Estimates for ideal, clean interfaces

Compound & Method & Remark & Work of separation [J/m²] \\
\hline
Ni (001)/N-ended TaN (0001) (tungsten carbide structure) interface & ML-estimated r²SCAN+rVV10 & this method has passed no lab check, and failed one on pairs that react & 4.1 \\
P42/n Nb3Si(110) on Pm-3m ThRh3(111) & ML-estimated r²SCAN+rVV10 & - & 4.5 \\